crystal  symmetry  case  theory  E_mig [eV]
tetragonal H4Si3O4  I-42d  V_O migration, ion charge: -2, path: the easiest  ML-HSE06 on a learned potential's paths  1.0
hexagonal SnTi2  P6_3/mmc  migration of the Sn interstitial, path: the easiest  ML-r²SCAN on a learned potential's paths  0.8
Y2Ag2Sn  P4/mbm  Sn migration by the interstitial mechanism, path: the easiest  ML-r²SCAN on a learned potential's paths  0.5
tetragonal Sn3AuCs4  I-4  migration of the Cs interstitial, path: the easiest  ML-HSE06 on a learned potential's paths  0.2
MgInAlO4  P4122  In migration by the vacancy mechanism, charge: 2, path: the easiest  ML-r²SCAN on a learned potential's paths  1.3
orthorhombic ZnAu6Mn  Cmce  V_Au migration, path: the easiest  ML-r²SCAN on a learned potential's paths  0.5
Al3Pt12Zn  P4/mmm  Pt migration by the vacancy mechanism, path: the easiest  ML-r²SCAN on a learned potential's paths  1.6
hexagonal AlRhBa2O5  P6_3/mmc  V_Ba migration, ion charge: 2, path: the easiest  ML-r²SCAN on a learned potential's paths  2.0
orthorhombic GaMgSc3  Cmcm  migration of the Sc interstitial, path: the easiest  ML-r²SCAN on a learned potential's paths  0.3
orthorhombic Ru2CaC2  Fddd  V_Ru migration, path: the easiest  ML-r²SCAN on a learned potential's paths  2.8
orthorhombic strontium tantalum oxynitride (SrTaO2N)  Pmc2_1  V_Sr migration, ion charge: 2, path: the easiest  ML-HSE06 on a learned potential's paths  3.2
trigonal Cd5Zn5Se2S8  P-3m1  V_Zn migration, ion charge: 2, path: the easiest  ML-r²SCAN+rVV10 on a learned potential's paths  1.2
cubic Cd7HgSe8  F-43m  migration of the Cd interstitial, ion charge: 2, path: the easiest  ML-HSE06 on a learned potential's paths  0.6
rhombohedral Sc3MnSe6  R3  V_Se migration, path: the easiest  ML-r²SCAN on a learned potential's paths  0.8
orthorhombic SnMn5N2O14  P2_12_12_1  migration of the N interstitial, ion charge: 3, path: the easiest  ML-r²SCAN on a learned potential's paths  1.2
Ag2SrSnO4  P63/m  Ag migration by the vacancy mechanism, charge: 1, path: the easiest  ML-HSE06 on a learned potential's paths  0.5